Machine-learning estimates, not calculations

ML-estimated HSE06 hybrid DFT run on zinc-blende ZnS (F-43m), Si on Zn's site next to Sn on Zn's site (remark: shallow levels aren't counted) finished: (+4/+2) charge transition level above the VBM = 0.95 eV
estimated HSE06 hybrid DFT run on monoclinic HfO₂, beryllium on the hafnium site complexed with an interstitial beryllium atom (remark: shallow levels aren't counted) finished: (+2/0) charge transition level below the CBM = 4.91 eV
surrogate HSE06 hybrid DFT run on alpha-Al₂O₃ (R3̄c), beryllium on the aluminum site complexed with zirconium on the aluminum site finished: E_bind for Be_Al (q = -1) + Zr_Al (q = +1) → (Be_Al-Zr_Al) (q = 0) (positive if bound) = 0.81 eV
surrogate HSE06 hybrid DFT run on C (Fd3̄m), vacancy complexed with an interstitial fluorine atom finished: E_bind for EF at the VBM (positive if bound) = 5.55 eV
ML-HSE06 hybrid DFT run on ordered Hf₀.₅Zr₀.₅O₂ (Pc), antimony on the hafnium site complexed with silicon on the hafnium site, ordered alloy structure (remark: shallow levels aren't counted) finished: (+1/-1) charge transition level above the VBM = 3.9 eV
ML-HSE06 hybrid DFT run on hexagonal La₂O₃, interstitial bromine diffusion, charge state +1 finished: migration barrier = 1.06 eV
surrogate HSE06 hybrid DFT run on ZB AsGa, phosphorus on the arsenic site complexed with a missing gallium atom finished: E_bind for EF at the VBM (positive if bound) = 0.24 eV
estimated HSE06 hybrid DFT run on diamond cubic Si (Fd-3m), interstitial Fe next to interstitial Si (remark: shallow levels aren't counted) finished: (+2/+1) charge transition level above the VBM = 0.15 eV
ML-HSE06 hybrid DFT run on diamond-cubic Ge (Fd3̄m), substitutional ruthenium impurity complexed with a substitutional tellurium impurity finished: E_bind for EF at midgap (positive if bound) = 0.42 eV
surrogate HSE06 hybrid DFT run on zinc-blende GaSb (F-43m), F on Sb's site next to Mg on Ga's site (remark: shallow levels aren't counted) finished: (0/-1) charge transition level above the VBM = 0.45 eV
ML-estimated HSE06 hybrid DFT run on ordered crystalline GaInO₄Zn, interstitial helium diffusion, charge state +2 finished: migration barrier = 1.2 eV
ML-estimated HSE06 hybrid DFT run on zinc blende BN, cadmium on the boron site complexed with zinc on the boron site (remark: shallow levels aren't counted) finished: (0/-1) charge transition level below the CBM = 4.6 eV
ML-estimated HSE06 hybrid DFT run on SiC (F-43m), Co migration by the vacancy mechanism, 3C, on Si's site, paired with a vacancy of Si, charge -2 finished: migration barrier = 3.64 eV
ML-estimated r2SCAN meta-GGA run on Cu (Fm-3m), S migration by the vacancy mechanism, fcc, on Cu's site, paired with a vacancy of Cu finished: migration barrier = 0.75 eV
ML-predicted HSE06 hybrid DFT run on wurtzite AlN, bromine on the nitrogen site complexed with a missing nitrogen atom finished: E_bind for Br_N (q = 0) + V_N (q = -2) → (Br_N-V_N) (q = -2) (positive if bound) = 1.69 eV
ML-predicted HSE06 hybrid DFT run on CaF2 (Fm-3m), Ni on Ca's site next to interstitial F (remark: shallow levels aren't counted) finished: (+1/0) charge transition level above the VBM = 1.76 eV
surrogate HSE06 hybrid DFT run on rutile O₂Ti, interstitial iodine diffusion, charge state +3 finished: migration barrier = 1.5 eV
ML-HSE06 hybrid DFT run on α-quartz GeO2 (P3121), Na on Ge's site next to Ti on Ge's site (remark: shallow levels aren't counted) finished: (-2/-3) charge transition level below the CBM = 1.97 eV
ML-estimated HSE06 hybrid DFT run on monoclinic ZrO2 (P21/c), Be on Zr's site next to interstitial Mn finished: E_bind for Be_Zr (q = -2) + Mnᵢ (q = -1) → (Be_Zr-Mnᵢ) (q = -3) (positive if bound) = 0.49 eV
ML-predicted HSE06 hybrid DFT run on tungstenite (S₂W) (P6₃/mmc), nickel on the tungsten site complexed with tellurium on the sulfur site finished: E_bind for Ni_W (q = -1) + Te_S (q = 0) → (Ni_W-Te_S) (q = -1) (positive if bound) = 0.31 eV
ML-predicted HSE06 hybrid DFT run on alpha-quartz O₂Si (P3₂21), interstitial lithium atom complexed with an interstitial sodium atom (remark: shallow levels aren't counted) finished: (+2/0) charge transition level above the VBM = 5.12 eV
estimated r2SCAN meta-GGA run on wurtzite GaN, interstitial copper diffusion, charge state +2 finished: migration barrier = 1.08 eV
ML-estimated HSE06 hybrid DFT run on monoclinic Ga₂O₃, manganese on the gallium site complexed with an interstitial lithium atom finished: E_bind for Mn_Ga (q = -1) + Liᵢ (q = +1) → (Mn_Ga-Liᵢ) (q = 0) (positive if bound) = 0.55 eV
surrogate r2SCAN meta-GGA run on rutile O₂Sn, interstitial sulfur diffusion, charge state +4 finished: migration barrier = 1.62 eV